Estimates for ideal, clean interfaces

We ran ML-estimated r2SCAN+rVV10 on Pm-3m TbZn(111) on Im-3m Li(100) and found that its work of separation is 1.5 J/m². When the Sb2S3(100) [Pnma]/La3TaO7(001) [Cmcm] interface is calculated with ML-estimated r2SCAN+rVV10, the work of separation is 0.6 J/m². We ran ML-estimated r2SCAN+rVV10 on the YH2(111) [Fm-3m]/LaMg2(100) [Fd-3m] interface and found that its work of separation is 1.3 J/m². When the AuZn(111) [Pm-3m]/V3B4(110) [Immm] interface is calculated with ML-estimated r2SCAN+rVV10, the work of separation is 2.9 J/m². We ran ML-estimated r2SCAN+rVV10 on the CuAu3(100) [Pm-3m]/CuAl(10-1) [C2/m] interface and found that its work of separation is 3.1 J/m². We ran ML-estimated r2SCAN+rVV10 on the BiSe2(10-1) [C2/m]/LaAsTe(101) [Pnma] interface and found that its work of separation is 1.3 J/m². We ran ML-estimated r2SCAN+rVV10 on the Ti2GaC(0001) [P63/mmc]/TaAs(101) [I41md] interface and found that its work of separation is 4 J/m². We ran ML-estimated r2SCAN+rVV10 on the Ni3Sn4(001) [C2/m]/Ta(100) [Im-3m] interface and found that its work of separation is 3.5 J/m². When the HfTe2(0001) [P-3m1]/KH(110) [Fm-3m] interface is calculated with ML-estimated r2SCAN+rVV10 (remark: this method failed a lab check: work of separation), the work of separation is 0.3 J/m². We ran ML-estimated r2SCAN+rVV10 on the Zn(10-10) [P63/mmc]/PbCl2(001) [Pnma] interface (remark: this method failed a lab check: work of separation) and found that its work of separation is 0.4 J/m². We ran ML-estimated r2SCAN+rVV10 on the MgAl2O4(110) [Fd-3m]/SrHfO3(001) [Pnma] interface and found that its work of separation is 2.8 J/m². When the CuSbS2(001) [Pnma]/SrN6(001) [Fddd] interface is calculated with ML-estimated r2SCAN+rVV10, the work of separation is 0.3 J/m². When the PtGe(001) [Pnma]/Y2Si2O7(110) [C2/m] interface is calculated with ML-estimated r2SCAN+rVV10 (remark: this method failed a lab check: work of separation), the work of separation is 0.8 J/m². When the CuSbS2(001) [Pnma]/Li3N(11-20) [P6/mmm] interface is calculated with ML-estimated r2SCAN+rVV10, the work of separation is 1.5 J/m². We ran ML-estimated r2SCAN+rVV10 on the Ir(001)/B-terminated HfB2(0001) interface (remark: this method has passed no lab check, and failed one on pairs that react) and found that its work of separation is 5.4 J/m². When the Nb2B3(010) [Cmcm]/AlN(10-10) [P63mc] interface is calculated with ML-estimated r2SCAN+rVV10 (remark: this method failed a lab check: work of separation), the work of separation is 2.7 J/m².